Be3Ga4N12Sc2Si3 in Pc was studied in ML-HSE06, where its formation energy per atom equals -1.1 eV/atom.